Surrogate-model predictions

| Crystal | System | Method | Remark | Thermodynamic +3/+2 level above the valence band [eV] |
|---|---|---|---|---|
| CuAu-I ordered InGaAs2 | Re substituting for In next to Sb replacing a Ga atom, an ordered alloy | ML-estimated HSE06 | shallow levels aren't counted | 0.02 |